Estimates for ideal, clean interfaces

According to ML-r²SCAN+rVV10, P63/mmc V2AlC(10-10) on Fm-3m Cu(110) has a work of separation of 2.29 J/m².

At the ML-r²SCAN+rVV10 level, a cubic Co2MnSn(111)/hexagonal YGa2(11-20) junction shows a work of separation of 3.76 J/m².

According to ML-r²SCAN+rVV10, La(001) on Ta2O5(100) (B-type pentoxide structure) (remark: this method failed a lab check: a work of adhesion's change between two substrates) has a work of separation of 1.89 J/m².

At the ML-r²SCAN+rVV10 level, C2/c Ba2ZnO3(001) on F-43m ZnSe(110) shows a work of separation of 1.22 J/m².

At the ML-r²SCAN+rVV10 level, Rh(001) on top of Sr-terminated SrSnO3(010) (remark: this method failed a lab check: a work of adhesion's change between two substrates) shows a work of separation of 1.23 J/m².

According to ML-r²SCAN+rVV10, a hexagonal Sc5Si3(10-10)/cubic La2O3(110) junction (remark: this method failed a lab check: work of separation) has a work of separation of 1.86 J/m².

At the ML-r²SCAN+rVV10 level, AgMg(110) on top of α-cristobalite-structured SiO2(111) (remark: this method failed a lab check: a work of adhesion's change between two substrates) shows a work of separation of 0.94 J/m².

According to ML-r²SCAN+rVV10, R-3m PtCoO2(0001) on P63mc ZnS(0001)B (remark: this method failed a lab check: work of separation) has a work of separation of 3.1 J/m².

At the ML-r²SCAN+rVV10 level, a TiSi2(001) [Fddd]/cubic PbF2(110) junction (remark: this method failed a lab check: work of separation) shows a work of separation of 1.14 J/m².

At the ML-r²SCAN+rVV10 level, a tetragonal BaHI(001)/cubic CaF2(111) junction shows a work of separation of 0.18 J/m².

According to ML-r²SCAN+rVV10, a cubic RuAl(110)/hexagonal LaCu2(0001) junction has a work of separation of 3.29 J/m².

At the ML-r²SCAN+rVV10 level, a TaN(10-11) [P-6m2]/hexagonal AuSn(10-10) junction shows a work of separation of 2.87 J/m².